ML WSSe (Se side down)/PdTe₂ interface / ML-r2SCAN+rVV10 / ideal work of separation (unrelaxed) 0.3 J m-2